Properties predicted by machine learning for possibly hypothetical materials (not simulated directly)

| Compound | Symmetry | System | Theory | Remark | Result |
|---|---|---|---|---|---|
| ScBi5O9 | P1 | - | ML-r2SCAN+rVV10 | - | G 29.0 GPa |
| (10-12) Zr30Pb5CBi18 surface | P-31m, trigonal | - | ML-r²SCAN | - | surface energy σ 1.06 J m-2 |
| a-Sc0.9Ga0.1O0.91N0.39 on Si | - | - | ML-r2SCAN with hybrid band edges | a learned potential made the glass; this method failed a lab check | conduction band offset (Sc0.9Ga0.1O0.91N0.39 relative to Si) 1.15 eV |
| GaMoO4 | P-1 | - | ML-r2SCANh | without LO-TO splitting | highest phonon wavenumber at q = 0 (without LO–TO splitting) 869 1/cm |
| Ca6SnBi2 | P-62m, hexagonal | - | ML-r2SCAN+rVV10 | - | estimated electronic band gap 0.00 eV |
| Mg2HgS3 | Cc, monoclinic | - | ML-DD-r2SCANH with spin-orbit coupling | - | estimated electronic band gap 3.47 eV |
| HfSn on Si(001) | - | - | ML-r2SCAN with HSE06 band edges | this method failed a lab check | barrier height ΦBn 0.29 eV |
| C12H14Br2I4N2Pb | P21/c, monoclinic | - | ML-r2SCAN+rVV10 | - | CBM effective mass 0.98 m_e |
| amorphous 57ZnO–21.5SiO2–7.5B2O3–14GeO2 (mol%) | - | - | ML-r²SCAN | a learned potential made the glass | static k value 8.7 |
| Zn3In3Ga3SiTe15 | P21/m, monoclinic | - | ML-r2SCAN+rVV10 | - | G 15.0 GPa |
| a-Ge5La7S88 | - | - | ML-r2SCAN+rVV10 | a learned potential made the glass | density ρ 2.52 g cm⁻³ |
| tetragonal ThOS(001) deposited on cubic CdTe(110) | - | - | ML-r2SCAN+rVV10 with HSE06 band edges | - | valence-band edge of ThOS above that of CdTe -1.28 eV |
| Mg3Al2N4 | C2/c, monoclinic | Au at an interstitial site | an ML model of the study of a defect (r2SCAN, against HSE06's band edges) | further charges may be stable | E_form (mid-gap Fermi level, growth conditions favoring the defect) 5.08 eV |
| tin (Sn) | I41/amd, tetragonal | dilute Se impurity | ML-r²SCAN | - | dissolution energy from the elemental solute -0.20 eV |
| Li7Ni5O12 | C2 | (111) surface, from the bulk band edges | ML-HSE | - | VBM depth below vacuum 5.89 eV |
| Na3LiPd2O6 | C2/m, monoclinic | - | ML-r²SCAN | - | mh* 3.6 m_e |
| TlY2Si2Se2 | P-3m1, trigonal | - | ML-r²SCAN | - | estimated electronic band gap 0.00 eV |
| WSi3 gate on a-SiO2 | - | - | ML-r²SCAN | a learned potential made the glass | unrelaxed interfacial separation energy per unit area 0.47 J m-2 |
| LaTa gate on a-Al2O3 | - | - | ML-r²SCAN | a learned potential made the glass | unrelaxed interfacial separation energy per unit area 2.66 J m-2 |
| AuInF6 | P-1, triclinic | - | ML-HSE | - | high-frequency dielectric constant ε∞ 2.56 |
| (100) Sc3ThTiBN4 surface | C2/m, monoclinic | - | ML-r²SCAN | - | workfunction 2.62 eV |
| TlCd3Ga2Se4S6 | P2, monoclinic | - | ML-r²SCAN | - | formation energy -0.56 eV/atom |
| amorphous 80HfO2–8.1Ta2O5–11.9TiO2 (mol%) | - | - | ML-r2SCAN+rVV10 | a learned potential made the glass | elastic modulus (E) 139 GPa |
| crystalline Zr3WN4 gate on a-HfSiO4, with 4.5 interfacial O atoms per nm² | - | - | ML-r²SCAN | a learned potential made the glass; this method failed a lab check | WF_eff 4.53 eV |